Surrogate-model predictions for real and hypothetical materials (not simulated directly):

With ML-r2SCAN, we obtain for the interface between largely disordered Lu<sub>3</sub>Ni and ZrO<sub>2</sub> (remark: a learned potential made the glass) a unrelaxed work of separation of 5.09 J/m².

Calculations on the interface between crystalline Ti<sub>3</sub>MoC<sub>4</sub> and Al<sub>2</sub>O<sub>3</sub>, interfacial oxygen 7 nm⁻² with ML-r2SCAN (remark: a learned potential made the glass) yield a unrelaxed work of separation of 1.89 J/m².